Compound  Symmetry  Method  ε″ (interband, 3 eV)
Mg₃Zn₃Cu₂Ni₄  I4/mmm, no. 139  ML-r²SCAN  11.9